According to ML-DFT-r2SCAN, Pr7Fe3 (P63mc) has a transverse sound speed of 1.33 km/s.
At the ML-r²SCAN+U+rVV10 level, copper molybdate (Pnma) shows a largest atomic moment of 0.72 μB.